Predictions of a model fitted to DFT for possibly hypothetical materials

With ML-r²SCAN, we obtain for Ta5B6 (#65) a mean linear thermal expansion at 300 K of 5.1 ppm/K.
With ML-r²SCAN+rVV10, we obtain for a (01-11)-oriented Ga2Te surface (#164) a work function of 4.21 eV.
With ML-r²SCAN+rVV10, we obtain for In0.35Ge0.25Al0.21Zn0.19O1.53 glass (remark: a learned potential made the glass) a density of 5.31 g/cm³.
Calculations on a (311)-oriented CuAl5O8 surface (#216) with ML-r²SCAN yield a surface energy of 1.47 J/m².
Calculations on the (203) surface of NaBaBO3 (C2/m) with ML-r²SCAN yield an ionization potential of 3.96 eV.
Calculations on a (110)-oriented Ta2VRu surface (#225) with ML-r²SCAN yield a surface energy of 2.80 J/m².
Calculations on Mn2Co3Zn (#10) with ML-r²SCAN yield a plasma frequency of 3.29 eV.
Calculations on ScGe2(021) on HgCl2(01-11) [P-3m1] with ML-r²SCAN+rVV10 with HSE06 band edges (remark: this method failed a lab check) yield an electron barrier of 0.43 eV.